La(111) in contact with Ti₅Si₃(10−10) (Mn5Si3 type) / ML-r2SCAN+rVV10 (remark: this method failed a lab check) / work of interfacial separation per unit area 2.72 J/m²
Rh(111) in contact with Y₂SiO₅(−111) (X2 oxyorthosilicate type) / ML-r2SCAN+rVV10 (remark: this method failed a lab check) / work of interfacial separation per unit area 1.30 J/m²
Al₃Sc(111) in contact with HfSi(111) (FeB type) / ML-r2SCAN+rVV10 (remark: this method failed a lab check) / work of interfacial separation per unit area 2.52 J/m²
Pb(111) in contact with Ta-terminated TaB₂(0001) (aluminium diboride type) / ML-r2SCAN+rVV10 (remark: this method failed a lab check) / work of interfacial separation per unit area 2.72 J/m²
Ag(001) in contact with MgWO₄(−111) (wolframite type) / ML-r2SCAN+rVV10 (remark: this method failed a lab check) / work of interfacial separation per unit area 0.59 J/m²
Na(110) in contact with LiF(110) (rock salt type) / ML-r2SCAN+rVV10 (remark: this method failed a lab check) / work of interfacial separation per unit area 0.31 J/m²
Pb(001) in contact with SrO-terminated SrTiO₃(001) (cubic perovskite type) / ML-r2SCAN+rVV10 (remark: this method failed a lab check) / work of interfacial separation per unit area 0.43 J/m²
Cu₃Au(111) in contact with BaWO₄(101) (scheelite type) / ML-r2SCAN+rVV10 (remark: this method failed a lab check) / work of interfacial separation per unit area 0.49 J/m²
Rh(111) in contact with Al-terminated Nb₂AlC(0001) (211 MAX type) / ML-r2SCAN+rVV10 (remark: this method failed a lab check) / work of interfacial separation per unit area 5.10 J/m²
Co(0001) in contact with LiTaO₃(10−10) (lithium niobate type) / ML-r2SCAN+rVV10 (remark: this method failed a lab check) / work of interfacial separation per unit area 1.23 J/m²
Sb(0001) in contact with ZnF₂(110) (rutile type) / ML-r2SCAN+rVV10 (remark: this method failed a lab check) / work of interfacial separation per unit area 0.32 J/m²
Re(0001) in contact with Ta₂Si(101) (CuAl2 type) / ML-r2SCAN+rVV10 (remark: this method failed a lab check) / work of interfacial separation per unit area 5.00 J/m²